YPO$_{4}$(100) covered by Ca$_{5}$P$_{3}$O$_{12}$F(11$\bar{2}$0) was studied in ML-r2SCAN+rVV10 (remark: this method failed a lab check), where its W$_{sep}$ equals 1.04 J/m^2.
monoclinic MgMn$_{2}$S$_{6}$W (P2$_{1}$/c, #14) was studied in ML-hybrid DFT (HSE06), where its estimated bandgap energy equals 0.69 eV.
Within ML-RPBE, a (001) slab of tetragonal NiAl$_{3}$ (nickel trialuminide) (P4/nmm, #129) is found to have a hydrogen adsorption energy calculated with the RPBE functional of -0.09 eV.
Within ML-DFT (r2SCAN), trigonal AuCuNi$_{2}$Pt$_{2}$ (P$\bar{3}$m1, #164) is found to have a B$_{0}$ of 203 GPa.
Within ML-r2SCAN+rVV10, perovskite CaSnO$_{3}$(100) covered by Mo$_{3}$Ge(110) (remark: this method failed a lab check) is found to have a W$_{sep}$ of 3.06 J/m^2.
Within ML-DFT (r2SCAN), tetragonal Al$_{4}$AuMn (P4/mmm, #123) is found to have an enthalpy of formation of -0.28 eV/atom.
a (10$\bar{1}$3)-oriented hexagonal CInMn$_{2}$ surface (P6$_{3}$/mmc, #194) was studied in ML-DFT (r2SCAN), where its surface formation energy equals 1.37 J/m^2.
Within ML-DFT (r2SCAN), the V$_{N}^{0}$ defect in monoclinic HfNNbO$_{3}$ (P2$_{1}$, #4) (N-rich limit) is found to have an E$_{f}$ of 3.77 eV.
monolayer GeS/Cu(111) was studied in ML-r2SCAN+rVV10, where its work per unit area to rigidly separate the interface equals 1.14 J/m^2.
Within ML-DFT (r2SCAN), a (110)-oriented cubic BOs$_{2}$Sc surface (Fm$\bar{3}$m, #225) is found to have a vacuum work function of 4.06 eV.
Within ML-r2SCAN+rVV10 with HSE06 band edges, I4/mmm In(101) on P-4m2 CdZnTe2(112) [zincblende (110)] (remark: this method failed a lab check) is found to have a Φ$_{Bn}$ of 0.83 eV.
tetragonal AlInMgTe$_{4}$ (I$\bar{4}$, #82) (temperature: 300) was studied in ML-DFT (r2SCAN), where its isotopically pure average lattice thermal conductivity at 300 K (r2SCAN, BTE) equals 3.8 W/m·K.